Estimates, from a fitted model

Table. ML-estimated formation enthalpy [eV/atom].
Ru2O9: -0.62
TiPd4: -0.47
Al4BaO7: -3.47
Eu2Pb2O7: -2.19
Ni2RhPt: -0.06
SmNaSe2: -1.91
Rb2Cs6CdBi4Br22: -1.39
AsNO: -0.47
Ni2MnAl0.05Sn0.95: -0.31
Cs4GaH7: -0.32
Ni2SeO3: -1.05
PdCl: -0.47
RhBr3: -0.59
Li2RbCeCl6: -2.40
Pr4Tm2O9: -3.79
Sb2S5: -0.21
Ni4P3: -0.51
Hg9Cl2: -0.24
C7N8: 0.36
N2Zr50: -0.21
PtSO5: -1.02
SrH4SO6: -1.75
Ce4As3: -1.43
Ba2Sc6ZnWO15: -3.39